Ta₂Nb₁₀Si₅B₃ in #42, (101) facet
functional: ML-r2SCAN
surface energy per unit area: 2.71 J/m²

Mn-Ni compound Mn₄Ni in #87, (130) facet
functional: ML-r2SCAN
surface energy per unit area: 1.82 J/m²

UMn2CrNi5Pt5 in P4/mmm, (001) surface
functional: ML-r2SCAN
surface energy per unit area: 2.01 J/m²

gold niobium antimonide Au₃NbSb in #221, (310) facet
functional: ML-r2SCAN+rVV10
surface energy per unit area: 0.92 J/m²

lanthanum indium telluride LaInTe₂ in #166, (0001) facet
functional: ML-r2SCAN
surface energy per unit area: 0.13 J/m²

La-Ag compound La₂Ag in #140, (111) facet
functional: ML-r2SCAN
surface energy per unit area: 0.82 J/m²

Al5P3Se3 in Cm, (010) surface
functional: ML-r2SCAN
surface energy per unit area: 0.75 J/m²

La-Pt-Tl compound La₃Pt₈Tl in #160, (11-20) facet
functional: ML-PBEsol
surface energy per unit area: 1.45 J/m²

CaAl2 in P6/mmm, (20-21) surface
functional: ML-RPBE
surface energy per unit area: 0.77 J/m²

hafnium aluminum rhenium boride HfAl₃ReB₃ in #123, (103) facet
functional: ML-r2SCAN
surface energy per unit area: 1.80 J/m²

Ge₂MoS₇ in #5, (20-1) facet
functional: ML-r2SCAN+rVV10
surface energy per unit area: 0.19 J/m²

calcium scandium palladium fluoride Ca₂ScPdF₁₀ in #15, (100) facet
functional: ML-r2SCAN
surface energy per unit area: 0.50 J/m²

Sr₂Sb₂Te₅ in #19, (210) facet
functional: ML-r2SCAN
surface energy per unit area: 0.28 J/m²

Hf₆Be₂Se₁₀O in #156, (11-20) facet
functional: ML-r2SCAN+rVV10
surface energy per unit area: 0.89 J/m²

yttrium nickel titanium sulfide YNiTiS₅ in #146, (0001) facet
functional: ML-r2SCAN+rVV10
surface energy per unit area: 0.34 J/m²

In4Sn2Bi in R-3m, (0001) surface
functional: ML-r2SCAN+rVV10
surface energy per unit area: 0.45 J/m²